Estimates for ideal, clean interfaces

{"compound": "fcc Pd(110) on tetragonal CuInS2(110)", "method": "ML-estimated r2SCAN+rVV10", "remark": "this method failed a lab check: work of separation", "interface separation energy [J m-2]": 2.27}
{"compound": "P4/mmm BaNb7O9(001) on Cmcm TaB(010)", "method": "ML-estimated r2SCAN+rVV10", "interface separation energy [J m-2]": 2.26}
{"compound": "hexagonal Ti(0001) on cubic GaP(100)", "method": "ML-estimated r2SCAN+rVV10", "remark": "this method failed a lab check: work of separation", "interface separation energy [J m-2]": 3.65}
{"compound": "hexagonal CuS(0001) on C40 NbGe2(10-10)", "method": "ML-estimated r2SCAN+rVV10", "interface separation energy [J m-2]": 2.12}
{"compound": "CsCl-type TbZn(110) on bcc W(110)", "method": "ML-estimated r2SCAN+rVV10", "interface separation energy [J m-2]": 3.61}
{"compound": "cubic Mo3Ge(111) on rhombohedral BaNiF6(11-20)", "method": "ML-estimated r2SCAN+rVV10", "remark": "this method failed a lab check: work of separation", "interface separation energy [J m-2]": 3.21}
{"compound": "interface between Rh(001) and HfSi(111) (FeB type)", "method": "ML-estimated r2SCAN+rVV10", "remark": "this method has passed no lab check, and failed one on pairs that react", "work of interfacial separation per unit area [J m-2]": 5.12}
{"compound": "1T'-MoTe2(001) on tetragonal BaNb7O9(001)", "method": "ML-estimated r2SCAN+rVV10", "interface separation energy [J m-2]": 0.81}
{"compound": "cubic ZrRh3(110) on cubic TiRu(110)", "method": "ML-estimated r2SCAN+rVV10", "interface separation energy [J m-2]": 4.9}
{"compound": "α-V3S(110) on rock-salt NdTe(100)", "method": "ML-estimated r2SCAN+rVV10", "interface separation energy [J m-2]": 1.69}
{"compound": "cubic AlAs(100) on monoclinic NdS2(100)", "method": "ML-estimated r2SCAN+rVV10", "interface separation energy [J m-2]": 1.15}
{"compound": "cubic NiAl(110) on rock-salt KF(100)", "method": "ML-estimated r2SCAN+rVV10", "remark": "this method failed a lab check: work of separation", "interface separation energy [J m-2]": 0.4}
{"compound": "hexagonal Ru(10-10) on cubic LaNi2(111)", "method": "ML-estimated r2SCAN+rVV10", "interface separation energy [J m-2]": 4}
{"compound": "L12 Ni3Si(100) on orthorhombic InOF(011)", "method": "ML-estimated r2SCAN+rVV10", "remark": "this method failed a lab check: work of separation", "interface separation energy [J m-2]": 1.64}
{"compound": "cubic ZrB12(110) on monoclinic HfZrO4(001) [ferroelectric hafnia (100)]", "method": "ML-estimated r2SCAN+rVV10", "remark": "this method failed a lab check: work of separation", "interface separation energy [J m-2]": 2.33}
{"compound": "Na(110) on TiSi-ended Ti5Si3(0001) (Mn5Si3 structure)", "method": "ML-estimated r2SCAN+rVV10", "remark": "this method has passed no lab check, and failed one on pairs that react", "work of interfacial separation per unit area [J m-2]": 1.21}
{"compound": "Pm-3m SrTl(100) on F-43m AlP(100)", "method": "ML-estimated r2SCAN+rVV10", "remark": "this method failed a lab check: work of separation", "interface separation energy [J m-2]": 2.19}
{"compound": "orthorhombic K2PtS2(011) on monoclinic TaON(11-1)", "method": "ML-estimated r2SCAN+rVV10", "interface separation energy [J m-2]": 0.65}
{"compound": "Fddd TiGe2(111) on P63/mmc Mg(10-10)", "method": "ML-estimated r2SCAN+rVV10", "interface separation energy [J m-2]": 1.58}
{"compound": "cubic TiCoSb(110) on cubic NaBr(110)", "method": "ML-estimated r2SCAN+rVV10", "interface separation energy [J m-2]": 1.06}
{"compound": "cubic ScNiBi(110) on tetragonal MgH2(100)", "method": "ML-estimated r2SCAN+rVV10", "interface separation energy [J m-2]": 1.31}
{"compound": "cubic Co2MnSi(111) on orthorhombic NbB(010)", "method": "ML-estimated r2SCAN+rVV10", "interface separation energy [J m-2]": 5.17}
{"compound": "P21212 Pd7Se4(110) on P63/mmc ZrNi3(10-11)", "method": "ML-estimated r2SCAN+rVV10", "interface separation energy [J m-2]": 3.68}
{"compound": "P213 FeSi(110) on P21/c Ba2TiO4(10-1)", "method": "ML-estimated r2SCAN+rVV10", "interface separation energy [J m-2]": 1.46}
{"compound": "hexagonal Zn(0001) on orthorhombic ZrTe5(021)", "method": "ML-estimated r2SCAN+rVV10", "interface separation energy [J m-2]": 0.46}
{"compound": "orthorhombic RuB2(100) on orthorhombic PbCl2(101)", "method": "ML-estimated r2SCAN+rVV10", "remark": "this method failed a lab check: work of separation", "interface separation energy [J m-2]": 0.86}
{"compound": "α-Pa(110) on tetragonal CoPt(100)", "method": "ML-estimated r2SCAN+rVV10", "interface separation energy [J m-2]": 6.07}
{"compound": "trigonal SiO2(10-10) on orthorhombic Na2PtO2(011)", "method": "ML-estimated r2SCAN+rVV10", "interface separation energy [J m-2]": 2.7}
{"compound": "rutile RuO2(110) on fcc Ni(111)", "method": "ML-estimated r2SCAN+rVV10", "interface separation energy [J m-2]": 2.3}
{"compound": "cubic Fe(100) on orthorhombic GeAsSe(001)", "method": "ML-estimated r2SCAN+rVV10", "remark": "this method failed a lab check: work of separation", "interface separation energy [J m-2]": 1.7}
{"compound": "hexagonal LaCu2(0001) on fcc Pt(110)", "method": "ML-estimated r2SCAN+rVV10", "interface separation energy [J m-2]": 4.49}
{"compound": "Pm-3m LaMg(100) on P21/c Pt5Se4(001)", "method": "ML-estimated r2SCAN+rVV10", "interface separation energy [J m-2]": 2.84}